Machine-learning estimates for real and hypothetical materials.

an ML model of the study of adsorption in HSE06 (starting from r2SCAN's structures) gives the (201) surface of MgRh3As (P4/nmm) a S adsorption energy (HSE06) of -2.06 eV.

ML-DFT (r2SCAN) predicts that a neutral vacancy on the silver sublattice (VAg) in Ag6GeO4(SeO4) (I4_1/amd) (Ag-rich limit) has an E_form of 0.71 eV.

ML-DFT (r2SCAN) predicts that a LaRh2/CdS(10-10) Schottky junction has an interfacial energy per unit area (γ_int) of -0.74 J m-2.

ML-r2SCAN+rVV10 predicts that a-HfSiZrON (22.5 at.% Hf, 7.6 at.% Si, 4.5 at.% Zr, 57.5 at.% O and 7.8 at.% N) (remark: a learned potential made the glass) has a dens. of 7.57 g/cc.

ML-r2SCAN+rVV10 predicts that amorphous Te60Ti26Nb8Bi6 oxide (remark: a learned potential made the glass) has a dens. of 5.29 g/cc.

ML-hybrid DFT (HSE06) predicts that amorphous Ga63La24Al13 oxynitride with 34% N (remark: a learned potential made the glass) has a predicted band gap Eg including band-tail states of 3.48 eV.

ML-r2SCAN+rVV10 gives a two-layer ZnCu3I2(OH)6 slab (remark: this method failed a lab check) a work of separation W_sep of 0.623 J m-2.

ML-r2SCAN with HSE06 band edges gives a ScGa3/α-Ga2O3(0001) Schottky junction (remark: this method failed a lab check) a barrier height ΦBn of 0.18 eV.